Properties predicted by machine learning for known or invented materials.

MgCa3TiB3P3O18 (space group P-6c2) was studied in ML-r²SCAN, quasi-harmonic to first order, where its mean linear thermal expansion at 300 K by r2SCAN equals 4.1 10⁻⁶/K.
an amorphous SiO2/HfO2 stack with an oxide layer whose cations are 50% phosphorus and 50% scandium at a combined areal density of 3.6×10¹⁴ cm⁻² was studied in ML-r²SCAN (remark: a learned potential made the glass; this method failed a lab check; the HfO2 is largely crystalline), where its threshold shift equals -0.279 V.
CaGeS3 (space group P21/c) was studied in ML-HSE06 with spin-orbit coupling where it matters, over all directions, where its electron effective mass equals 1.03 m_e.
Within ML-HSE06, CaMnTi(NO4)3 (space group Cc) is found to have an electronic permittivity of 2.99.
Within ML-r²SCAN, a (100)-oriented surface of Ag2CdSiTe2O2 (space group C2) is found to have an ionization potential of 4.99 eV.
Within ML-r²SCAN+rVV10, amorphous lanthanum germanium oxynitride (Ge/(La+Ge) = 0.15, N/(N+O) = 0.74) (remark: a learned potential made the glass) is found to have a density of 6.11 g/cm³.
Within ML-r²SCAN, Li6Ag4Ge5S5O10 (space group P4/m) is found to have an electron effective mass of 0.47 m_e.
Within ML-r²SCAN, LaNaCr2O8 (space group P2/m) is found to have a static dielectric constant of 9.7.